Approximate values from a learned model for known or invented materials (not simulated directly):

crystal, theory, rigid work of separation [J m-2]
monolayer PdS2/Pt(111), ML-r2SCAN+rVV10, 1.5
monolayer SnSe2/Td-MoTe2, ML-r2SCAN+rVV10, 0.3
monolayer SnO on AuAl2(111), ML-r2SCAN+rVV10, 0.8
monolayer ZrNCl/Pt(100), ML-r2SCAN+rVV10, 0.4
monolayer WS2/Ag(111), ML-r2SCAN+rVV10, 0.6
monolayer SnSe2/Hf(10-10), ML-r2SCAN+rVV10, 7.2
monolayer PdSe2/Cu3Au(111), ML-r2SCAN+rVV10, 1.5
monolayer h-BN on AuIn2(111), ML-r2SCAN+rVV10, 0.3
monolayer ZrS2/Mo(111), ML-r2SCAN+rVV10, 2.6
monolayer WSSe (Se side down)/graphite, ML-r2SCAN+rVV10, 0.3
monolayer α-In2Se3 (octahedral In down) on Cu(111), ML-r2SCAN+rVV10, 1.3
monolayer GaS/VTe2, ML-r2SCAN+rVV10, 0.3
monolayer WSSe (S side down)/Al(110), ML-r2SCAN+rVV10, 0.6
monolayer SnS on NbC(100), ML-r2SCAN+rVV10, 0.8
monolayer BiOCl/Ru(11-20), ML-r2SCAN+rVV10, 0.9
monolayer WSSe (S side down)/Cu3Au(111), ML-r2SCAN+rVV10, 0.7
monolayer Sb2Te3/Ni(100), ML-r2SCAN+rVV10, 2.7
monolayer PdS2/IrTe2, ML-r2SCAN+rVV10, 0.3
monolayer PtTe2 on CoSi2(110), ML-r2SCAN+rVV10, 1.2
monolayer SnS2/Al(100), ML-r2SCAN+rVV10, 7.5
monolayer Bi2Te3/Td-MoTe2, ML-r2SCAN+rVV10, 0.3
monolayer Bi2Te3/HfSiS, ML-r2SCAN+rVV10, 0.3
monolayer phosphorene on Co(10-10), ML-r2SCAN+rVV10, 3.8
monolayer α-In2Se3 (octahedral In down)/CoSi2(111), ML-r2SCAN+rVV10, 1.2
monolayer HfSe2 on Cr(110), ML-r2SCAN+rVV10, 1.9
monolayer SnSe/NbS2, ML-r2SCAN+rVV10, 0.5
monolayer α-In2Se3 (tetrahedral In down)/ZrN(100), ML-r2SCAN+rVV10, 1.6
monolayer GeS/In(001), ML-r2SCAN+rVV10, 0.5
monolayer ZrNCl/Pt(111), ML-r2SCAN+rVV10, 0.4
monolayer PbI2 on Co(10-10), ML-r2SCAN+rVV10, 0.6
monolayer WSi2N4/As(0001), ML-r2SCAN+rVV10, 0.3